These calculated values have been blurred a little, so none is exact.

Next is a (11$\bar{2}$2) grain boundary in ruthenium doped interstitially with oxygen at position 1, where approximate r2SCAN (Ansatz, on a learned potential's structure, mesh ang: 32) puts the grain boundary segregation energy per defect at about -0.66 eV.
The grain boundary segregation energy per defect obtained with approximate r2SCAN meta-GGA for the C-doped Co Σ27(115) grain boundary (compact substitutional site) is -1.00 eV.
The approximate r2SCAN (Ansatz, on a learned potential's structure, grain ang: 13, mesh ang: 32, relaxed ang: 9) value of the grain boundary segregation energy per defect for a Σ13(134) grain boundary in Ir with C in hole 3 and F for its roomy atom and N for its tight atom is -1.14 eV.
For a Σ11(113) iridium grain boundary containing interstitial carbon at position 1 in a 2-fold supercell, approximate r2SCAN (VASP, on a learned potential's structure, mesh ang: 32) gives the grain boundary segregation energy per defect as -0.70 eV.
Evaluating the grain boundary segregation energy per defect for a (10$\bar{1}$2) grain boundary in ruthenium doped interstitially with oxygen at position 3 with approximate r2SCAN meta-GGA gives about -1.18 eV.
In the case of a Σ5(310) GB in Mo with B substituted at the compressed site, the grain boundary segregation energy per defect from approximate LDA (VASP, on a learned potential's structure, mesh ang: 32) is -4.10 eV.
